Surrogate-model predictions

Compound  Space group  System  Functional  Remark  Transition level ε(2−/3−) measured down from the CBM [eV]
sinoite (N$_{2}$OSi$_{2}$)  -  (Ca$_{Si}$ + V$_{N}$) complex  ML-estimated HSE06  shallow levels aren't counted  0.95
monoclinic HfO$_{2}$  P2$_{1}$/c, #14  Hf-site vacancy next to an interstitial vanadium atom  estimated HSE06  shallow levels aren't counted  1.23